Surrogate-model predictions

- CuAu(101)/CuAl2-structured W2B(101): ML-predicted r2SCAN+rVV10 (remark: this method has passed no lab check, and failed one on pairs that react) work of separation 3.55 J/m²
- TiN(100)/CaAg(001) stack: ML-predicted r2SCAN+rVV10 work of separation 1.13 J/m²
- Fe(110)/Ga2O3(0001) (corundum type): ML-predicted r2SCAN+rVV10 (remark: this method failed a lab check: a work of adhesion's change between two substrates) work of separation 1.88 J/m²
- P6/mmm LaZn5(0001) on P-3m1 CaZn2P2(0001): ML-predicted r2SCAN+rVV10 (remark: this method failed a lab check: work of separation) work of separation 1.36 J/m²
- Y2BiO2(001)/ZnSnP2(110) stack: ML-predicted r2SCAN+rVV10 (remark: this method failed a lab check: work of separation) work of separation 2.36 J/m²
- Nb3Sn(110)/W2B(101) stack: ML-predicted r2SCAN+rVV10 work of separation 5.98 J/m²
- Im-3m Li(100) on Cmcm Pd3S(111): ML-predicted r2SCAN+rVV10 work of separation 2.65 J/m²
- Nb5Ge3(211)/TiO(001) stack: ML-predicted r2SCAN+rVV10 work of separation 2.89 J/m²
- TiAl3(001)/ScGe(111) stack: ML-predicted r2SCAN+rVV10 work of separation 2.53 J/m²
- NbP(103)/CuSe2(001) stack: ML-predicted r2SCAN+rVV10 work of separation 1.29 J/m²
- Fm-3m LaTe(100) on R-3c FeBO3(10-14): ML-predicted r2SCAN+rVV10 (remark: this method failed a lab check: work of separation) work of separation 1.36 J/m²
- P-31m Ta2N(0001) on Fm-3m Ac(111): ML-predicted r2SCAN+rVV10 work of separation 2.95 J/m²
- CaAg(010)/V2GaC(0001) stack: ML-predicted r2SCAN+rVV10 work of separation 2.22 J/m²
- fcc Co(110)/ZnAl2S4(110) stack: ML-predicted r2SCAN+rVV10 (remark: this method failed a lab check: work of separation) work of separation 1.87 J/m²
- P6/mmm LaZn5(11-21) on Pm-3m YAg(110): ML-predicted r2SCAN+rVV10 work of separation 2.28 J/m²
- Sr2PdO3(001)/RbTmS2(10-14) stack: ML-predicted r2SCAN+rVV10 work of separation 0.8 J/m²
- TaSi2(0001)/Ga2Te5(100) stack: ML-predicted r2SCAN+rVV10 (remark: this method failed a lab check: work of separation) work of separation 1.4 J/m²
- Im-3m Li(110) on Pnma SrRuO3(010): ML-predicted r2SCAN+rVV10 work of separation 3.47 J/m²
- CuAl2(110)/CaMg2Bi2(0001) stack: ML-predicted r2SCAN+rVV10 (remark: this method failed a lab check: work of separation) work of separation 1.54 J/m²
- HoRh(111)/ZrOS(100) stack: ML-predicted r2SCAN+rVV10 (remark: this method failed a lab check: work of separation) work of separation 2.68 J/m²
- Na(100)/Nb3Te(100) stack: ML-predicted r2SCAN+rVV10 work of separation 1.11 J/m²
- ZrRh3(110)/Th3N4(0001) stack: ML-predicted r2SCAN+rVV10 (remark: this method failed a lab check: work of separation) work of separation 2.37 J/m²
- Cu(110)/CuCrO2(1-102) stack: ML-predicted r2SCAN+rVV10 (remark: this method failed a lab check: work of separation) work of separation 1.53 J/m²
- Pm-3m MgPd(110) on Fm-3m MgS(100): ML-predicted r2SCAN+rVV10 (remark: this method failed a lab check: work of separation) work of separation 0.75 J/m²